# Output of a DFT surrogate (not first-principles results)

| Formula | Theory | Remark | WF_eff [eV] |
|---|---|---|---|
| AgPd on amorphous HfO2 with 4.5 O/nm² between them | ML-r²SCAN | a learned potential made the glass; this method failed a lab check | 5.9 |
| crystalline Zr₃Sb in contact with a-ZrO₂, interfacial oxygen 4.5 nm⁻² | ML-r²SCAN | a learned potential made the glass; this method failed a lab check | 3.5 |
| Hf₃Sn in contact with a-ZrO₂ | ML-r²SCAN | a learned potential made the glass; this method failed a lab check | 3.7 |
| AgGa on amorphous HfO2 | ML-r²SCAN | a learned potential made the glass; this method failed a lab check | 3.9 |
| CoMg in contact with a-HfSiO₄ | ML-r²SCAN | a learned potential made the glass; this method failed a lab check | 3.7 |
| crystalline CuNi in contact with a-HfSiO₄ | ML-r²SCAN | a learned potential made the glass; this method failed a lab check | 4.9 |
| TaCa in contact with a-Al₂O₃ | ML-r²SCAN | a learned potential made the glass; this method failed a lab check | 3.3 |
| crystalline NbTaN₂ in contact with a-HfSiO₄ | ML-r²SCAN | a learned potential made the glass; this method failed a lab check | 4.9 |